Estimates, from a fitted model

Columns: ML-estimated band gap energy [electron volts]; ML-estimated elastic modulus E [GPa]; ML-estimated average atomic volume [Å³]
Cs2Zn(GeS3)2 | 3.2 29 28.3
V2Zn3In2Se3O8 | 1.9 63 17.43
PrTlS2 | 2.0 60 27.5
Al0.21Ga0.79As | 1.7 110 22.6
YIPb2O6 | 2.9 79 16.10
Al0.91In0.09As0.75Sb0.25 | 1.7 90 24.6
Ge0.88Sn0.12O2 | 4.4 230 10.54
K0.76Na0.24AsSe2 | 1.9 24 28.9
Cu2Bi2S7 | 0.79 54 21.4
Co1.7Al1.3O4 | 3.0 240 9.52
AgSn2P2.95N0.05O12 | 4.4 130 13.24
Ba2V2(SeO5)3 | 2.8 61 14.64
Gd0.9Sc1.1Se3 | 1.2 80 24.1
Pb0.1Sn0.9Se (Fm-3m) | 0.21 67 27.5
Ca2HfTiS6 | 1.2 90 20.8
monoclinic P2AgAsS6 (P2_1) | 2.1 33 21.5